Estimates, from a fitted model

For each compound: ML-estimated band gap [electron volts]; ML-estimated Debye temperature θ_D [K]; ML-estimated average atomic volume [Å³ per atom]; ML-estimated enthalpy of formation [eV/atom]
Na₃Mn₃AlAs₄, 1.01 250 21 -0.57
In0.17Te0.83As, 0.71 200 27 -0.10
Rb0.4Li0.6InTe3O8, 3.92 260 15.9 -1.4
Na₃NdP₂O₈, 6.84 460 12.6 -2.9
AlCrI₆, 1.48 120 38 -0.67
K₂Ge₅Cu₃O₁₄, 2.92 370 13.6 -1.7
PrB66, 0.93 1200 7.7 -0.15
Cu1.99K0.1Zn1.06Ge0.95Se4, 1.47 260 22 -0.47
Ba0.2Sr0.8PdS2, 1.15 250 23 -1.3
Nd₂VLaO₆, 1.45 390 13.8 -3.5
SrZn₂Bi₂P₂O₁₁, 3.41 350 13.2 -2.2
Al₆Tl₆PtSe₅S₉, 1.80 170 26 -0.9
Zn₀.₉₅₆₄Mg₀.₀₂₉₆Te₀.₇₅₅Sb₀.₂₅₉, 1.66 230 28 -0.49
Bi₂CoTiO₆, 1.97 320 12.7 -1.9
Be₁.₈Mn₀.₂C, 1.67 1100 7.5 -0.31
LaInSSeO, 1.81 240 22 -2.1
Ag0.6392I0.0408Ga0.64Si0.35S2, 3.11 260 22 -0.72
CrSb₀.₉₅As₀.₀₅Se₃, 0.69 220 23 -0.49
KBr0.97F0.03, 7.24 170 35 -2.1
Eu₀.₉Y₀.₁Cu₂O₂, 2.11 270 14.4 -1.7
Eu₂S₃, 1.69 260 22 -2.2
PrGa₃(BO₃)₄, 5.80 560 9.8 -2.7
Mg(CdAs)₂, 0.64 230 23 -0.38
Sr8.007Ge1.993Sn0.05Bi7.949Se24, 0.71 190 28 -1.1